Estimated by a model fitted to DFT

According to ML-predicted r²SCAN+rVV10, monoclinic Ti₈Se₃(001) with a cubic BaMoO₃(110) overlayer has an ideal work of separation (W_sep) of 2.52 J/m^2. According to ML-predicted r²SCAN+rVV10, the interface between Li(110) and β-gallia-type Ga₂O₃(010) (remark: this method failed a lab check: a work of adhesion's change between two substrates) has a separation work of 3.06 J/m^2. At the ML-predicted r²SCAN+rVV10 level, cubic LaRu₂(100) with a cubic ScAl₃(100) overlayer shows an ideal work of separation (W_sep) of 3.58 J/m^2. According to ML-predicted r²SCAN+rVV10, orthorhombic DyCl₃(001) with an orthorhombic CaSnO₃(001) overlayer has an ideal work of separation (W_sep) of 0.66 J/m^2. According to ML-predicted r²SCAN+rVV10, hexagonal MnSb(101̄1) with a cubic ZrC(100) overlayer has an ideal work of separation (W_sep) of 1.86 J/m^2. At the ML-predicted r²SCAN+rVV10 level, orthorhombic Sn₂S₃(001) with a cubic ScS(100) overlayer (remark: this method failed a lab check: work of separation) shows an ideal work of separation (W_sep) of 0.85 J/m^2. According to ML-predicted r²SCAN+rVV10, tetragonal TiH₂(101) with a tetragonal MnPt(101) overlayer has an ideal work of separation (W_sep) of 2.72 J/m^2. At the ML-predicted r²SCAN+rVV10 level, cubic TaIr₃(111) with a cubic Nb(111) overlayer shows an ideal work of separation (W_sep) of 4.5 J/m^2. According to ML-predicted r²SCAN+rVV10, orthorhombic BiTi₈O₇(010) with a cubic RuAl(100) overlayer has an ideal work of separation (W_sep) of 4.39 J/m^2. At the ML-predicted r²SCAN+rVV10 level, tetragonal Ti₅Te₄(100) with a monoclinic Pd₅B₂(100) overlayer shows an ideal work of separation (W_sep) of 1.58 J/m^2. At the ML-predicted r²SCAN+rVV10 level, tetragonal CaZnF₄(112) with an orthorhombic TiSi(001) overlayer (remark: this method failed a lab check: work of separation) shows an ideal work of separation (W_sep) of 1.39 J/m^2. According to ML-predicted r²SCAN+rVV10, rhombohedral RbLuO₂(0001) with a cubic Mo₃Ga(111) overlayer (remark: this method failed a lab check: work of separation) has an ideal work of separation (W_sep) of 0.52 J/m^2. At the ML-predicted r²SCAN+rVV10 level, Ag(001) on Ta2O5(110) (B-type pentoxide structure) (remark: this method failed a lab check: a work of adhesion's change between two substrates) shows a separation work of 0.82 J/m^2. According to ML-predicted r²SCAN+rVV10, Cmc21 Rb2Se3(010) on Pbca ZnSb(100) has an ideal work of separation (W_sep) of 0.31 J/m^2. According to ML-predicted r²SCAN+rVV10, R-3m Sb(0001) on I4/mmm Bi2O2Se(101) (remark: this method failed a lab check: work of separation) has an ideal work of separation (W_sep) of 0.33 J/m^2. According to ML-predicted r²SCAN+rVV10, tetragonal TaBO₄(110) with a hexagonal SrAg₅(101̄0) overlayer (remark: this method failed a lab check: work of separation) has an ideal work of separation (W_sep) of 1.21 J/m^2. At the ML-predicted r²SCAN+rVV10 level, Fm-3m ThP(100) on I4/mmm NbGa3(001) shows an ideal work of separation (W_sep) of 2.14 J/m^2. At the ML-predicted r²SCAN+rVV10 level, the interface between Ta(110) and Ta₃N₅(110) (remark: this method failed its lab check) shows a separation work of 3.1 J/m^2. According to ML-predicted r²SCAN+rVV10, P6/mmm ThNi2(10-11) on I4/mcm Hf2Si(211) has an ideal work of separation (W_sep) of 3.45 J/m^2. At the ML-predicted r²SCAN+rVV10 level, hexagonal Nb₃Se₄(112̄0) with a tetragonal ZrSiS(001) overlayer shows an ideal work of separation (W_sep) of 0.47 J/m^2. According to ML-predicted r²SCAN+rVV10, tetragonal ScVO₄(101) with an orthorhombic Hf₃AlN(010) overlayer (remark: this method failed a lab check: work of separation) has an ideal work of separation (W_sep) of 3.18 J/m^2. According to ML-predicted r²SCAN+rVV10, P4/nmm Ta2Se(001) on Pm-3m YbIn(110) has an ideal work of separation (W_sep) of 0.95 J/m^2. At the ML-predicted r²SCAN+rVV10 level, hexagonal LiO(0001) with an orthorhombic BaCO₃(100) overlayer shows an ideal work of separation (W_sep) of 0.59 J/m^2. At the ML-predicted r²SCAN+rVV10 level, cubic MgCu₂(100) with a hexagonal Ti(0001) overlayer shows an ideal work of separation (W_sep) of 3.41 J/m^2.